Formula	Symmetry	Case	Method	Remark	Result
film of RbO (011) on SrO (100)	-	-	ML-r2SCAN+rVV10 with HSE06 band edges	-	valence-band edge of RbO above that of SrO 1.66 eV
PtTe2 (0001)/MgMoN2 (10-12) interface	-	-	ML-r2SCAN+rVV10 with HSE06 band edges	this method failed a lab check	electron Schottky barrier 1.05 eV
ZrNi2Ga/β-Ga2O3 (-201) metal-semiconductor junction	-	-	ML-r²SCAN	-	interface energy -0.88 J m-2
tetragonal ordered Hf0.5Zr0.5GeO4(112) surface	I-4m2, No. 119	from the bulk band edges	ML-HSE	-	ionization potential 8.69 eV
film of RbNdS2 (0001) on Ag3AsS4 (010)	-	-	ML-r2SCAN+rVV10	this method failed a lab check	separation work 0.27 J m-2
Lu2Ge2Se7	P21/m	-	ML-r2SCAN+rVV10	-	bulk modulus B0 30.5 GPa
Hf (0001)/ZrSe2 monolayer contact	-	-	ML-r2SCAN+rVV10 with HSE06 band edges	this method failed a lab check	electron Schottky barrier 0.36 eV
triclinic ordered Zr1.75Ti5.25N2O6	P-1, No. 2	-	ML-r²SCAN	-	estimated energy band gap 0.00 eV